At the ML-r²SCAN+rVV10 with HSE06 band edges level, a cubic ThN (111) contact to trigonal MgBr₂ (0001) (remark: this method failed a lab check) shows a barrier height ΦBn of 0.41 eV. At the ML-r²SCAN+rVV10 with HSE06 band edges level, a hexagonal TaB₂ (101̄1) contact to γ-AgI (110) (remark: this method failed a lab check) shows a barrier height ΦBn of 0.87 eV. At the ML-r²SCAN+rVV10 with HSE06 band edges level, I41/amd Sn(110) on Pnma CaZrO3(010), fit 2 (remark: this method failed a lab check) shows a barrier height ΦBn of 1.89 eV. At the ML-r²SCAN+rVV10 with HSE06 band edges level, a hexagonal CuS (0001) contact to cubic SrO (100) (remark: this method failed a lab check) shows a barrier height ΦBn of 2.27 eV. At the ML-r²SCAN+rVV10 with HSE06 band edges level, a cubic HfN (100) contact to cubic ZnS (110) (remark: this method failed a lab check) shows a barrier height ΦBn of 1.07 eV. According to ML-r²SCAN+rVV10 with HSE06 band edges, a fcc Cu (111) contact to cubic GeTe (111) (remark: this method failed a lab check) has a barrier height ΦBn of 0.22 eV. At the ML-r²SCAN+rVV10 with HSE06 band edges level, a cubic V₃Si (100) contact to hexagonal BeO (101̄0) (remark: this method failed a lab check) shows a barrier height ΦBn of 4.58 eV. At the ML-r²SCAN+rVV10 with HSE06 band edges level, a tetragonal MnPd (001) contact to grossite CaAl₄O₇ (100) (remark: this method failed a lab check) shows a barrier height ΦBn of 1.62 eV. At the ML-r²SCAN+rVV10 with HSE06 band edges level, a cubic CoGa (110) contact to cubic ErNiSb (110) (remark: this method failed a lab check; 4f levels left out) shows a barrier height ΦBn of 0.08 eV. At the ML-r²SCAN+rVV10 with HSE06 band edges level, a L10 NbIr (101) contact to cubic InSb (100) (remark: this method failed a lab check) shows a barrier height ΦBn of 0.01 eV. At the ML-r²SCAN+rVV10 with HSE06 band edges level, a cubic BaNbO₃ (111) contact to hexagonal ZnS (101̄0) [4H polytype] (remark: this method failed a lab check) shows a barrier height ΦBn of 0.92 eV. At the ML-r²SCAN+rVV10 with HSE06 band edges level, an orthorhombic FeAl₆ (001) contact to rhombohedral KTbS₂ (101̄1) (remark: this method failed a lab check; 4f levels left out) shows a barrier height ΦBn of 0.49 eV.